Estimates, from a fitted model

# ML-estimated volume per atom [Å³/atom]; ML-estimated energy of formation [eV per atom]
RbPuTa2S7 = 24, -1.42
Ag2BTh = 18.4, -0.24
MgPuSnY = 27, -0.55
I4Na2O20U3 = 15.7, -1.84
P-3m1 Li4Na2O6U = 11.8, -2.51
La0.95Th0.05Si2Ag2 = 19.6, -0.46
In12U = 26, -0.11
AlRhTh4 = 27, -0.50
SrThO3 (strontium thorate) = 16.7, -3.67
F6Fe2U = 13.4, -3.01
Ca11O24U4 = 14.3, -3.45
C2/m Ca2NpO6Y = 14.0, -3.55
La12U6I17 = 34, -1.25
Ba3Br12Ni4Th = 28, -1.65
PuH9Cl2C3S4 = 14.5, -0.51
CsUTe2HO8 = 17.7, -1.95
Pu3Ge3Br2 = 25, -1.16
Y0.94Th0.06Al5 = 19.2, -0.31
Br6K2Pu = 35, -1.90
Th2Zr3WO13 = 12.7, -3.53
U3Tl2Br4O20 = 17.2, -1.50
BrNpO = 21, -2.92
AlO4Pa = 12.2, -3.71
IOU = 25, -2.55